However they are worded, all statements below give machine-learned estimates of the named method's results, not calculations or measurements. Some random noise has been added.

Density functional theory with ML-predicted r2SCAN+rVV10 puts the relaxed interfacial work of separation for Au (001)/LiTaO3 (10-10) (lithium niobate structure) with 12.8 Al atoms per square nanometre between film and substrate (remark: this method failed a lab check: a work of adhesion's change between two substrates) at about 1.54 J/m2.
If ML-predicted hybrid DFT (HSE06) is used for a Mg dopant on a Si site neighboring a Mn dopant on a Si site in zincblende SiGe (F-43m, No. 216, atomically ordered alloy), the resulting binding energy (positive if they attract) (between neutral defects) is 0.5 eV.
At the ML-predicted hybrid DFT (HSE06) level, the binding energy (positive if they attract) (between neutral defects) for the hydrogen interstitial paired with an antimony-on-nitrogen substitution in beta-Si₃N₄ is about -0.1 eV.
We report the ML-predicted r2SCAN+rVV10 relaxed work of adhesion for an overlayer of Pd (111) on In2O3 (11-20) (corundum structure) with C at 4.4 atoms per nm² at the buried interface (remark: this method failed a lab check: a work of adhesion's change between two substrates) as about 1.6 J/m2.
According to ML-predicted DFT (r2SCAN), the minimum segregation energy (interface minus semiconductor interior, at the most favourable site) for a substitutional Bi atom at the buried interface of Y3Si5 (AlB2 type with ordered vacancies)-covered Ge (001) (remark: an idealized interface) equals about -1.5 eV.
In this work, the relaxed work of separation (impurity left on the energetically preferred surface) for the Ga (010)/TaB (111) (CrB structure) stack with 11.7 atoms/nm² of F between the layers (remark: this method has passed no lab check, and failed one on pairs that react) at the ML-predicted r2SCAN+rVV10 level is 1.2 J/m2.
The table lists the ML-predicted hybrid DFT (HSE06) association energy (energy released on pairing) for neutral defects for a Sc–S defect pair (Sc_i–S_C) in zinc-blende silicon carbide as 0.2 eV.
